B$_2$O$_3$-SiO$_2$-MgO glass (36.1 mol% B$_2$O$_3$ and 25.9 mol% MgO, balance SiO$_2$) by ML-r2SCAN with HSE06's shift (remark: a learned potential made the glass; this method failed a lab check) → predicted Tauc bandgap E$_g$ 7.17 eV
amorphous Y73Si27 oxynitride with 6% N by ML-r2SCAN with HSE06's shift (remark: a learned potential made the glass; this method failed a lab check) → predicted Tauc bandgap E$_g$ 4.92 eV